crystal & symmetry & case & method & remark & result \\
\hline
Li3Pt13 & Amm2 & (111) surface & ML-r²SCAN & - & r2SCAN-calculated hydrogen adsorption energy ΔE_H -0.8 eV \\
HfCrTlSe$_{4}$ & P2/m & (0 0 1) facet & ML-r²SCAN+rVV10 & - & ionisation energy 4.2 eV \\
PdWTeO$_{6}$ & P$\bar{3}$1c & - & ML-r²SCAN and HSE06 & - & high-frequency relative permittivity 5.9 \\
a-Zn$_{37.2}$Hf$_{8.7}$Sr$_{5.1}$O$_{28}$N$_{21.1}$ & - & - & ML-r²SCAN+rVV10 & a learned potential made the glass & density 6.3 g/cc \\
Al & Fm-3m & Al migration by the vacancy mechanism, path: the easiest & ML-r²SCAN on a learned potential's paths & - & barrier height for migration 0.7 eV \\
NaLiAlPtO6 & P1 & - & ML-r²SCAN & - & ε(0) 17 \\
single-layer WS$_{2}$ supported on NiSi$_{2}$ (111) & - & - & ML-r²SCAN+rVV10 & - & unrelaxed work of separation W$_{sep}$ 0.3 J m⁻² \\
Sr3Se2S & P4/nmm & - & ML-r²SCAN+rVV10 & - & predicted band gap 2.6 eV \\
ScRu contact on F-terminated diamond (001) & - & - & ML-r²SCAN with HSE06 band edges & this method failed a lab check & electron injection barrier 0.6 eV \\
Mo$_{2}$Cu$_{6}$Co$_{3}$La$_{3}$O$_{15}$ & P$\bar{1}$ & - & ML-r²SCAN+U & - & effective mass of holes 5 m_0 \\
ZrGe$_{2}$ (010)/Y$_{3}$TaO$_{7}$ (010), lattice match 2 & - & - & ML-r²SCAN+rVV10 & this method failed a lab check & interface separation energy 1.2 J m⁻² \\
Co17Ni12 & I-43m & - & ML-r²SCAN & - & plasma energy 4.9 eV \\
B$_{26}$P$_{3}$ & P$\bar{1}$ & Ni substitutional on B (Ni$_{B}$) & ML-HSE06 & further charges may be stable & acceptor ionization energy (0/-) 1.3 eV \\
BeF$_{2}$ (10$\bar{1}$1)/ZnTe (110) stack & - & - & ML-r²SCAN+rVV10 with HSE06 band edges & - & valence-band edge of BeF$_{2}$ above that of ZnTe -6.6 eV \\
Al$_{0.8125}$Ga$_{0.1875}$As$_{0.875}$P$_{0.125}$/MgS$_{0.875}$Se$_{0.0625}$Te$_{0.0625}$ heterostructure on GaAs(001) & - & - & ML-HSE06 + SOC & this method failed a lab check & conduction-band edge of MgS$_{0.875}$Se$_{0.0625}$Te$_{0.0625}$ above that of Al$_{0.8125}$Ga$_{0.1875}$As$_{0.875}$P$_{0.125}$ 0.1 eV \\
Ba$_{3}$P$_{2}$O$_{8}$ (0001)/Rh (111) & - & - & ML-r²SCAN+rVV10 & this method failed a lab check & interface separation energy 0.6 J m⁻² \\
La$_{2}$Si$_{3}$B$_{2}$O$_{12}$ & I$\bar{4}$3m & - & ML-HSE06 & - & predicted band gap 6.7 eV \\
Ca3Si4P8Pt6Rh12 & P2/m & - & ML-r²SCAN & - & intrinsic resistivity at 300 K 58 μΩ-cm \\
Cr5Se8 & F-43m & (111) surface & ML-r²SCAN+rVV10 & - & surface energy 0.6 J m⁻² \\
Zn$_{4}$HgSi$_{5}$As$_{10}$ & I$\bar{4}$ & vacancy on the Si sublattice (V$_{Si}$), at the chemical potential limit most favorable to the defect & ML-r²SCAN with HSE06 band edges & further charges may be stable & energy of defect formation with the Fermi level at the gap centre 1.7 eV \\
Zn3MoSe5 & C2/m & - & ML-r²SCAN & - & E$_{f}$ -0.6 eV atom⁻¹ \\
PdSeS in bilayer form & - & - & ML-r²SCAN+rVV10 & this method failed a lab check & separation work 0.41 J m⁻² \\
monolayer WSSe (S side down) on Cu(100) & - & - & ML-r²SCAN+rVV10 & - & unrelaxed work of separation W$_{sep}$ 1.0 J m⁻² \\
NaCaIrH6 & R3 & temperature: 300 & ML-r²SCAN & - & isotope-pure κ$_{ph}$ at T = 300 K, averaged over directions (BTE, r2SCAN) 5 W m⁻¹ K⁻¹ \\
Al$_{9}$Mg$_{2}$Y & R$\bar{3}$m & (0001) facet & ML-r²SCAN & - & electron work function 3.9 eV \\
I41md NbAs(001) on Cmce Ba5Sb4(100) & - & - & ML-r²SCAN+rVV10 with HSE06 band edges & this method failed a lab check & electron injection barrier 0.3 eV \\
amorphous gallium-arsenic-tellurium (29 at.% Ga, 22 at.% As and 49 at.% Te) & - & - & ML-HSE06 & a learned potential made the glass & predicted band gap E$_{g}$ excluding band-tail states 1.6 eV \\
amorphous gallium-germanium-sulfur (40 at.% Ga, 13 at.% Ge and 47 at.% S) & - & - & ML-r²SCAN+D3 & a learned potential made the glass & ΔE$_{f}$ -0.5 eV atom⁻¹ \\
Im-3m K(110) on P63/mmc Li3P(10-10) & - & - & ML-r²SCAN+rVV10 & this method failed a lab check & interface separation energy 0.3 J m⁻² \\
BiScO3/YScO3 on GdScO3(001) & - & - & an ML model of a dielectric-dependent hybrid + SOC & this method failed a lab check & conduction-band edge of YScO$_{3}$ above that of BiScO$_{3}$ 2.3 eV \\
monolayer SnSe on NbS2 & - & - & ML-r²SCAN+rVV10 & - & unrelaxed work of separation W$_{sep}$ 0.5 J m⁻² \\
amorphous Ge42Sb37Se21 & - & - & ML-r²SCAN+rVV10 & a learned potential made the glass & Young modulus 40 GPa \\